| Formula | Space group | System | Theory | Result |
|---|---|---|---|---|
| AgZnInS3 | Cm | neutral Ag vacancy defect, Ag-rich | ML-r2SCAN+rVV10 | defect formation energy 0.78 eV |
| Ag2Si3O7 | P4/n | - | ML-HSE06 | high-frequency dielectric constant 2.82 |
| Fe(SeO3)Zn | P21/c | - | ML-HSE06 | high-frequency dielectric constant 3.92 |
| (110) V12In4Fe3Mo9Pd surface | P4/mmm | - | ML-r2SCAN | E_ad of Cl using r²SCAN -2.41 eV |